crystal  symmetry  system  theory  result
(110)-oriented Pt2VMg surface  Fm-3m  -  ML-RPBE  N adsorption energy (RPBE) -0.88 eV
FeSb2  P2  (10-2) surface  an ML model of the study of adsorption in HSE06+D4 (starting from r²SCAN's structures)  H adsorption energy (HSE06+D4) -0.08 eV